ML estimates for materials that may not exist (not first-principles results)

* potassium chloroplatinite(211) surface in P4/mmm, from the bulk band edges: ML-r2SCAN+rVV10 ionization potential 5.39 eV
* dibismuth tritelluride(0001) surface in R-3m, from the bulk band edges: ML-HSE06 hybrid DFT ionization potential 5.35 eV
* Na2AlO4B(100) surface in P2_1/c, from the bulk band edges: ML-r2SCAN meta-GGA ionization potential 6.08 eV
* SnZnAsP(011) surface in I2_12_12_1, from the bulk band edges: ML-r2SCAN meta-GGA ionization potential 4.75 eV
* Bi2Be4Te5Se2(110) surface in I-42d, from the bulk band edges: ML-HSE06 hybrid DFT ionization potential 5.40 eV
* InLaZnS4(011) surface in Imma, from the bulk band edges: ML-HSE06 hybrid DFT ionization potential 5.61 eV
* MgCa2Sb2(100) surface in Cmc2_1, from the bulk band edges: ML-HSE06 hybrid DFT ionization potential 4.30 eV
* WVLiO6(201) surface in P-42_1m, from the bulk band edges: ML-r2SCAN meta-GGA ionization potential 7.89 eV
* Zn2BaO3(010) surface in Immm, from the bulk band edges: ML-r2SCAN meta-GGA ionization potential 4.51 eV
* Ga3AsP2 in Pnnm, (100) surface, from the bulk band edges: ML-r2SCAN+rVV10 ionization potential 5.28 eV
* Ca2(BO3)F in Pnma, (100) surface, from the bulk band edges: ML-r2SCAN meta-GGA ionization potential 5.42 eV
* CuGd2RbSe4(001) surface in Cmcm, from the bulk band edges: ML-r2SCAN+rVV10 ionization potential 4.54 eV
* SrAg2SiS4 in I222, (010) surface, from the bulk band edges: ML-r2SCAN meta-GGA ionization potential 4.93 eV
* RhTb3O6(14-50) surface in R-3, from the bulk band edges: ML-HSE06 hybrid DFT (remark: 4f levels left out) ionization potential 5.02 eV
* Ba3Sb2P4(110) surface in Cc, from the bulk band edges: ML-HSE06 hybrid DFT ionization potential 3.71 eV
* calcium carbodiimide(011) surface in Pnma, from the bulk band edges: ML-r2SCAN meta-GGA ionization potential 5.05 eV
* Nb2MgCu2O8(102) surface in C2/m, from the bulk band edges: ML-HSE06 hybrid DFT ionization potential 8.18 eV
* KAsF6 in R-3, (11-20) surface, from the bulk band edges: ML-r2SCAN meta-GGA ionization potential 10.23 eV
* VPbCsSe4(302) surface in P2_1/c, from the bulk band edges: ML-HSE06 hybrid DFT ionization potential 5.51 eV
* CoBi2ZnO5(100) surface in Pnma, from the bulk band edges: ML-HSE06 hybrid DFT ionization potential 5.63 eV
* TlAg3Al4O12 in Im-3, (301) surface, from the bulk band edges: ML-r2SCAN meta-GGA ionization potential 7.13 eV
* MgSi2Se5(118) surface in I-4m2, from the bulk band edges: ML-r2SCAN+rVV10 ionization potential 5.94 eV
* Ir2BaSi9(001) surface in C2/c, from the bulk band edges: ML-r2SCAN meta-GGA ionization potential 4.24 eV
* FeAlB2As4O16 in I-4, (110) surface, from the bulk band edges: ML-HSE06 hybrid DFT ionization potential 10.50 eV